Li2Ba2Ge3 (Cmcm, no. 63); ML-r2SCAN; product of resistivity and electron mean free path along the least favourable axis: 105 ×10⁻¹⁶ Ω m²
LiBaSbCl6 (P312, no. 149); ML-r2SCAN+rVV10; linear pressure coefficient of E_g: -29 meV/GPa